Properties predicted by machine learning for materials that may not exist:

ML-r²SCAN run on As3 Cu2 O20 Ta4 Tl3 in No. 4 finished: low-frequency dielectric constant = 27.3
ML-HSE run on MgZrN2 in I41/amd, Nb on Zr's site (remark: further charges may be stable) finished: acceptor level (−/0) above Ev = 1.94 eV
ML-HSE run on Na1 O6 Re1 Si1 in No. 2, Si(i) (remark: further charges may be stable) finished: acceptor level (−/0) above Ev = 4.13 eV
ML-r²SCAN run on amorphous SiO2/HfO2 with a mixed-oxide dipole layer (75% U, 25% Lu) (remark: a learned potential made the glass; this method failed a lab check; the HfO2 is largely crystalline) finished: Vth change = -0.140 V
ML-r²SCAN run on interface between Rh3Zn and amorphous HfO2 (remark: a learned potential made the glass; this method failed a lab check) finished: effective work function of the metal on the dielectric = 4.48 eV
ML-HSE run on indium sulfide In2S3 in No. 206, Be(In) (remark: further charges may be stable) finished: acceptor level (−/0) above Ev = 0.55 eV
ML-r²SCAN run on barium beryllium arsenide BaBe2As2 in No. 164, (0001) surface finished: ionization potential = 3.67 eV
ML-r2SCAN+rVV10 with HSE06 band edges run on Fm-3m KCl(110) on Fm-3m BaO(100), fit 2 finished: valence-band edge of KCl above that of BaO = -2.70 eV
ML-RPBE run on Ca-Ni-Ga compound Ca2Ni2Ga in No. 71, (121) surface finished: E_ads(Cl) from RPBE = -2.29 eV
ML-r2SCAN+rVV10 run on melt-quenched amorphous Ge₄₄Se₄₂S₁₄ (remark: a learned potential made the glass) finished: per-atom formation energy = -0.16 eV atom⁻¹
ML-r²SCAN run on La4PdCu2Ir3HCl in R3m finished: bulk modulus B0 = 88 GPa
ML-r²SCAN run on actinium magnesium plutonium oxide AcMgPuO6 in No. 149 (remark: without LO-TO splitting) finished: maximum zone-center phonon frequency (no LO-TO splitting) = 693 cm-1
ML-r²SCAN run on tantalum chromium aluminum carbide Ta2Cr4Al3C3 in No. 15, (100) surface finished: specific surface energy = 2.28 J/m2
ML-r2SCAN on a learned potential's paths run on Sr-Ag-Ga compound Sr2AgGa in No. 38, diffusion of interstitial gallium, path: the easiest finished: diffusion energy barrier = 0.43 eV
ML-HSE06 + spin-orbit coupling run on InxGa1−xSb (x = 0.5)–Hg0.3125Zn0.6875S0.0625Te0.9375 heterointerface, (001) orientation, at the in-plane lattice constant of GaSb (remark: this method failed a lab check) finished: valence-band edge of In0.5Ga0.5Sb above that of Hg0.3125Zn0.6875S0.0625Te0.9375 = 0.63 eV
ML-r2SCAN with HSE06 band edges run on cesium tin arsenide Cs2SnAs2 in No. 72, V(As) (remark: further charges may be stable) finished: acceptor level (−/0) above Ev = 1.02 eV
ML-r2SCAN+rVV10 run on Lu-Pd-Au compound Lu3Pd7Au2 in No. 123, (211) surface finished: work function φ = 4.20 eV
ML-r²SCAN run on platinum hafnium carbide PtHf6C2 in No. 6 finished: estimated VBM–CBM gap = 0.00 eV
ML-r²SCAN run on HfSiO4 in Pmmm, (110) surface finished: specific surface energy = 1.06 J/m2
ML-r²SCAN run on Au3Be on amorphous ZrO2 with 7 O/nm² between them (remark: a learned potential made the glass) finished: work per unit area to separate the interface without relaxation = 4.12 J/m2
ML-r²SCAN run on uranium gold silicide UAu2Si2 in No. 7 finished: formation energy per atom = -0.35 eV atom⁻¹
ML-r²SCAN run on amorphous SiO2/HfO2 with a mixed-oxide dipole layer (75% Ti, 25% La) (remark: a learned potential made the glass; this method failed a lab check; the HfO2 is largely crystalline) finished: Vth change = -0.219 V
ML-r2SCAN+U and HSE06 run on Ta2CrO6 in C2/m finished: low-frequency dielectric constant = 16.7
ML-r²SCAN run on S4 Si1 Sr2 in No. 7, (010) surface finished: ionization potential = 5.41 eV
ML-r2SCAN and r2SCAN+rVV10 run on cesium scandium uranium telluride Cs2Sc2UTe6 in No. 12 finished: low-frequency dielectric constant = 12.4
ML-r²SCAN run on Ag1 Na1 S4 Sn1 Zn1 in No. 146 finished: electron band mass = 0.262 m₀
ML-r²SCAN run on Ca-Pt-Ga compound CaPt6Ga4 in No. 187 finished: G-modulus = 50 GPa
ML-r2SCAN with hybrid band edges run on amorphous Dy0.8Hf0.2O1.6 deposited on GaN (remark: a learned potential made the glass; this method failed a lab check; 4f levels left out) finished: conduction band offset (CBO, Dy0.8Hf0.2O1.6 relative to GaN) = 1.44 eV
ML-r2SCAN+rVV10 run on As1 Ge2 S3 Y6 in No. 12 finished: ωp = 3.23 eV
ML-r²SCAN run on Ir-Zn-In compound Ir2ZnIn4 in No. 166 finished: formation energy per atom = -0.22 eV atom⁻¹
ML-r2SCAN+rVV10 with HSE06 band edges run on Au (110)/monolayer SnO (remark: this method failed a lab check) finished: electron injection barrier = 1.60 eV
ML-HSE run on thallium uranium fluoride Tl2UF6 in No. 63 finished: electronic contribution to the dielectric constant = 2.86